compound, theory, remark, energy per unit area required to separate the layers [J m⁻²]
bilayer BiOI, ML-r2SCAN+rVV10, this method failed a lab check, 0.27
VIrTe4 homobilayer, ML-r2SCAN+rVV10, this method failed a lab check, 0.41
1T-SiS2 bilayer, ML-r2SCAN+rVV10, this method failed a lab check, 0.24
HfOTe homobilayer, ML-r2SCAN+rVV10, this method failed a lab check, 0.32
bilayer MnSe, ML-r2SCAN+rVV10, this method failed a lab check, 0.35
LiRe2O4F7 homobilayer, ML-r2SCAN+rVV10, this method failed a lab check, 0.29
TiTeSe homobilayer, ML-r2SCAN+rVV10, this method failed a lab check, 0.33
SiSnTe homobilayer, ML-r2SCAN+rVV10, this method failed a lab check, 0.32
Zn2Al2S5 homobilayer, ML-r2SCAN+rVV10, this method failed a lab check, 0.41
ZrTeS homobilayer, ML-r2SCAN+rVV10, this method failed a lab check, 0.28
bilayer Ta2PtSe6, ML-r2SCAN+rVV10, this method failed a lab check, 0.34